Estimated by a model fitted to DFT

At the surrogate r²SCAN+rVV10 level, Ba3Nb2O8(01-15) (R-3m) on a Sr3Sn2O7(100) (Cmcm) substrate shows a work of separation of 0.7 J/m².
According to surrogate r²SCAN+rVV10, Co(111) (Fm-3m) on a K2PdCl6(111) (Fm-3m) substrate (remark: this method failed a lab check: work of separation) has a work of separation of 1.5 J/m².
According to surrogate r²SCAN+rVV10, F-43m AlSb(100) on I4/mmm Ba2PbO4(001) has a work of separation of 1.7 J/m².
According to surrogate r²SCAN+rVV10, Nb3Pt(100) (Pm-3n) on a MgPd(100) (Pm-3m) substrate has a work of separation of 3.9 J/m².
According to surrogate r²SCAN+rVV10, TiSi(210) (Pnma) on a Ni3Si(100) (Pm-3m) substrate has a work of separation of 4.7 J/m².
According to surrogate r²SCAN+rVV10, P63/mmc NiSb(10-11) on P6422 TaSi2(10-10) has a work of separation of 3.2 J/m².
According to surrogate r²SCAN+rVV10, Al(111) on Al2SiO5(101) (andalusite structure) (remark: this method failed a lab check: a work of adhesion's change between two substrates) has a work of separation of 0.9 J/m².
According to surrogate r²SCAN+rVV10, BaMg2As2(0001) (P-3m1) on a BeS(111)B (F-43m) substrate has a work of separation of 0.9 J/m².
At the surrogate r²SCAN+rVV10 level, PtAl(100) (P213) on a Nb3Se4(10-10) (P63/m) substrate shows a work of separation of 1.5 J/m².
According to surrogate r²SCAN+rVV10, AlInP2(001) (P-4m2) [zincblende (100)] on a CdSnP2(100) (I-42d) substrate has a work of separation of 0.8 J/m².
At the surrogate r²SCAN+rVV10 level, Nb3Au(100) (Pm-3n) on a WO3(001) (P4/nmm) substrate (remark: this method failed a lab check: work of separation) shows a work of separation of 3 J/m².
At the surrogate r²SCAN+rVV10 level, Zr2Ni(101) (I4/mcm) on a KPrO2(10-14) (R-3m) substrate (remark: this method failed a lab check: work of separation) shows a work of separation of 1.1 J/m².
According to surrogate r²SCAN+rVV10, I41/amd Sn(110) on Im-3m Nb(100) has a work of separation of 3.3 J/m².
According to surrogate r²SCAN+rVV10, TiGa3(001) (I4/mmm) on a NaI(110) (Fm-3m) substrate (remark: this method failed a lab check: work of separation) has a work of separation of 0.6 J/m².
According to surrogate r²SCAN+rVV10, ThNi2(10-10) (P6/mmm) on a HfSiO4(101) (I41/amd) substrate (remark: this method failed a lab check: work of separation) has a work of separation of 1.7 J/m².
According to surrogate r²SCAN+rVV10, R-3m PtTe(0001) on P63mc ZnS(0001)A (remark: this method failed a lab check: work of separation) has a work of separation of 0.3 J/m².
According to surrogate r²SCAN+rVV10, Pd3S(110) (Cmcm) on a Ti2GaN(10-10) (P63/mmc) substrate has a work of separation of 2.4 J/m².
According to surrogate r²SCAN+rVV10, Ge2As2Te5(0001) (P-3m1) on an AlAs(111)A (F-43m) substrate has a work of separation of 0.5 J/m².
According to surrogate r²SCAN+rVV10, the MgB2(10−11)–Sn(100) interface (remark: this method has passed no lab check, and failed one on pairs that react) has a work of separation of 1.6 J/m².
At the surrogate r²SCAN+rVV10 level, NiAs(10-10) (P63/mmc) on a Pt2B(10-10) (P63/mmc) substrate shows a work of separation of 1.8 J/m².
At the surrogate r²SCAN+rVV10 level, PaAs(100) (Fm-3m) on an Y3Ge5(011) (Fdd2) substrate shows a work of separation of 1.6 J/m².
At the surrogate r²SCAN+rVV10 level, P63/mmc Nd(0001) on I4/mcm Hf2Si(101) shows a work of separation of 2.6 J/m².
According to surrogate r²SCAN+rVV10, Ag(100) (Fm-3m) on a NiSb2(101) (Pnnm) substrate has a work of separation of 1.6 J/m².
According to surrogate r²SCAN+rVV10, Mg(0001) (P63/mmc) on a CdS(111)A (F-43m) substrate (remark: this method failed a lab check: work of separation) has a work of separation of 1 J/m².